Surrogate-model predictions

## orthorhombic ScGe (001) with a tetragonal Nb₃Si (100) overlayer
ML-estimated r2SCAN+rVV10 results
work of interfacial separation: 2.8 J m⁻²

## fcc Pd (111) with an orthorhombic ScSi (010) overlayer
ML-estimated r2SCAN+rVV10 results
work of interfacial separation: 3.9 J m⁻²

## hexagonal Pd₂Ge (112̄1) with a TaN (112̄0) (P6̄m2) overlayer
ML-estimated r2SCAN+rVV10 results
work of interfacial separation: 3.18 J m⁻²

## cubic Mo₃Ge (111) with a monoclinic Ir₄Si₅ (001) overlayer
ML-estimated r2SCAN+rVV10 results
work of interfacial separation: 4.46 J m⁻²